ML-r2SCAN with hybrid band edges predicts that amorphous SiTiO4 in contact with GaAs (remark: a learned potential made the glass; this method failed a lab check) has a conduction band offset ΔE_c (positive if lower in the semiconductor) of 1.4 eV. ML-r2SCAN with hybrid band edges gives amorphous Sm0.9Sn0.1O1.13N0.28 in contact with GaN (remark: a learned potential made the glass; this method failed a lab check; 4f levels left out) a conduction band offset ΔE_c (positive if lower in the semiconductor) of 0.7 eV. ML-r2SCAN with hybrid band edges predicts that amorphous Hf0.7Ga0.3O1.85 in contact with SiGe3 (remark: a learned potential made the glass; this method failed a lab check) has a conduction band offset ΔE_c (positive if lower in the semiconductor) of 2.0 eV. ML-r2SCAN with hybrid band edges predicts that amorphous Mg0.6Hf0.4O1.4 in contact with GaN (remark: a learned potential made the glass; this method failed a lab check) has a conduction band offset ΔE_c (positive if lower in the semiconductor) of 1.6 eV. ML-r2SCAN with hybrid band edges predicts that amorphous HfMgO3 on Ge7Sn (remark: a learned potential made the glass; this method failed a lab check) has a conduction band offset ΔE_c (positive if lower in the semiconductor) of 3.3 eV. ML-r2SCAN with hybrid band edges predicts that amorphous Dy0.6La0.4O1.5 in contact with 4H-SiC (remark: a learned potential made the glass; this method failed a lab check; 4f levels left out) has a conduction band offset ΔE_c (positive if lower in the semiconductor) of -0.1 eV. ML-r2SCAN with hybrid band edges predicts that amorphous Sc0.6Y0.4S1.5 in contact with ML MoS2 (remark: a learned potential made the glass; this method failed a lab check) has a conduction band offset ΔE_c (positive if lower in the semiconductor) of 1.7 eV. ML-r2SCAN with hybrid band edges predicts that amorphous In0.6Er0.4O1.5 in contact with GaN (remark: a learned potential made the glass; this method failed a lab check; 4f levels left out) has a conduction band offset ΔE_c (positive if lower in the semiconductor) of -0.8 eV.